Estimates, from a fitted model

Columns: ML-estimated formation enthalpy [eV/atom]; ML-estimated melting point [K]
La₂PdS₄ = -1.89, 1766
Fe₂SO₂ = -1.23, 1255
Cl₄Gd₂O = -2.96, 1183
TiK3Br7 = -1.73, 709
Na₃Y₂B₃O₂F₁₄ = -3.51, 892
SBi (P6₃/mmc) = -0.30, 932
YIn2 = -0.56, 1468
Y₃Zn = -0.24, 1287
Yb₂₀Pd₁₁ = -0.68, 1088
AgLaO₂ = -2.40, 1956
Br₅Pt = -0.34, 447
OsAs = -0.10, 1766
TiClAs = -1.23, 1084
Bi₂S₂Se = -0.32, 988
YbOH = -2.17, 1454
IrI₃ (C2/m) = -0.22, 819